Surrogate-model predictions

Compound; Symmetry; System; Theory; Remark; Result
sphalerite ZnTe; -; beryllium interstitial next to the vanadium interstitial; estimated hybrid DFT (HSE06); shallow levels aren't counted; donor level (0/+) above Ev 1.82 eV
HfZrO4; Pc; Sr on the Hf sublattice adjacent to a single Ti atom replacing Hf, an ordered alloy; surrogate HSE06; -; binding energy of the complex formed via Sr_Hf(0) + Ti_Hf(0) → Sr_Hf–Ti_Hf(0) 0.69 eV
bulk 2H-MoS2; -; nickel replacing a molybdenum atom beside substitutional aluminum on the molybdenum sublattice; ML-HSE06; -; energy lowering upon pairing, Al_Mo(-1) + Ni_Mo(-1) → Al_Mo–Ni_Mo(-2) 0.26 eV
monoclinic HfO2; -; first-neighbour pair formed by O substituting for Hf and the O vacancy; ML-predicted HSE06; shallow levels aren't counted; energy of the +2/+1 transition above the valence band top 2.56 eV